# Properties predicted by machine learning for materials that may not exist (not simulated directly)

Compound	Space group	System	Theory	Result
Al$_{2}$LaPd$_{4}$Zr	P$\bar{6}$m2, hexagonal	-	ML-r²SCAN	imaginary part of the interband dielectric function at 1 eV 25.2
CaFO$_{2}$Sb	Pnma, orthorhombic	-	ML-HSE06+D3	predicted lowest direct bandgap 4.25 eV
Ag$_{2}$Si$_{2}$Sr	I4/mmm, tetragonal	neutral Si vacancy defect, Si-rich	ML-r²SCAN	change in total magnetization 0.00 μB
Ti2PtMo	Cmcm	-	ML-r²SCAN	imaginary part of the interband dielectric function at 0.5 eV 59
Ag2P2O5F2	C2/m	(001) surface	ML-r²SCAN	predicted energy gap at the surface 2.55 eV
KMnS4	P212121	-	ML-r2SCAN+rVV10 and r2SCAN	total infrared absorption intensity 696 km/mol
Ag$_{2}$PdZn	P4/mmm, tetragonal	-	ML-r²SCAN	elastic tensor component C$_{12}$ 100 GPa
interface of Ga$_{0.5}$In$_{0.5}$As with MgTe$_{0.0625}$Se$_{0.9375}$ on Si$_{0.5}$Ge$_{0.5}$(001)	-	-	ML-HSE06+SOC	predicted band gap of the first layer 0.75 eV